Machine-learning estimates, not calculations

At the surrogate r2SCAN meta-GGA level, interstitial Ag diffusion in carbon (space group Fd-3m, no. 227) (diamond-cubic, -1 charge state) shows a migration barrier of 5.07 eV.
At the ML-r2SCAN meta-GGA level, Hf migration by the vacancy mechanism in SiC (space group P63mc) (4H, on C's site, paired with a vacancy of C, charge -2) shows a migration barrier of 4.72 eV.
At the ML-HSE06 hybrid DFT level, a substitutional F dopant adjacent to a substitutional N dopant in silicon shows a complex binding energy (neutral pair from neutral constituents, positive = bound) of 3.06 eV.
According to surrogate HSE06 hybrid DFT, Ag on Ge's site next to a vacancy of Ge in diamond-cubic Ge (space group Fd-3m) has a complex binding energy (EF at midgap, positive = bound) of 2.07 eV.